Estimated by a model fitted to DFT

formula; functional; remark; ideal work of separation [J/m²]
Pm-3m TaIr3(111) on Fddd TiSi2(010); ML-r2SCAN+rVV10; -; 4.5
hexagonal Co(10-11)/Ti2O(0001) interface; ML-r2SCAN+rVV10; -; 5.5
ZrNi3(0001)/NbBO4(110) interface; ML-r2SCAN+rVV10; this method failed a lab check: work of separation; 2.3
Ta2GaC(0001)/ErAuSn(110) interface; ML-r2SCAN+rVV10; this method failed a lab check: work of separation; 3.3
P63/mmc Nb2AlC(0001) on P-421c Pd4Se(100); ML-r2SCAN+rVV10; -; 5
Co2FeSi(111)/GaAs(110) interface; ML-r2SCAN+rVV10; this method failed a lab check: work of separation; 2.6
AgMg(110)–ZrSi(111) interface; ML-r2SCAN+rVV10; this method has passed no lab check, and failed one on pairs that react; 2.1
Nb2GaC(0001)/LaRu2(111) interface; ML-r2SCAN+rVV10; -; 3.2
Cu(111)/KLaS2(10-14) interface; ML-r2SCAN+rVV10; this method failed a lab check: work of separation; 0.8
I4/mmm WSi2(110) on P63/mmc MoSe2(0001); ML-r2SCAN+rVV10; this method failed a lab check: work of separation; 0.7
P63/mmc NiSb(10-10) on Pnnm RuP2(010); ML-r2SCAN+rVV10; this method failed a lab check: work of separation; 1.9
In(101)/KMgH3(100) interface; ML-r2SCAN+rVV10; this method failed a lab check: work of separation; 0.4
TiW(110) [bcc (110)]/In(001) interface; ML-r2SCAN+rVV10; -; 2.7
Ir2Si(010)/ZrS3(001) interface; ML-r2SCAN+rVV10; this method failed a lab check: work of separation; 1
Fm-3m Ca(111) on P63/mmc AlTi4N3(0001); ML-r2SCAN+rVV10; -; 2.3
P6322 Ni3N(10-11) on P63/mmc Sc2O2S(0001); ML-r2SCAN+rVV10; this method failed a lab check: work of separation; 1.7
SrPd2(100)/Cu3TaSe4(100) interface; ML-r2SCAN+rVV10; this method failed a lab check: work of separation; 1.7
LaMg2(111)/KCl(100) interface; ML-r2SCAN+rVV10; this method failed a lab check: work of separation; 0.3
Co2MnSn(100)/Cu2ZnGeTe4(001) interface; ML-r2SCAN+rVV10; this method failed a lab check: work of separation; 2.4
WB2(0001)/CaGa4O7(20-1) interface; ML-r2SCAN+rVV10; this method failed a lab check: work of separation; 2
Fm-3m PbSe(110) on I4/mmm Ba2ZrO4(110); ML-r2SCAN+rVV10; -; 0.8
SrSi6N8(100)/ThOTe(001) interface; ML-r2SCAN+rVV10; -; 0.5
R-3m Bi4Se3(0001) on P42/mnm V8N(100); ML-r2SCAN+rVV10; -; 2.9
La(001)–Ni2B(101) interface; ML-r2SCAN+rVV10; this method has passed no lab check, and failed one on pairs that react; 3.5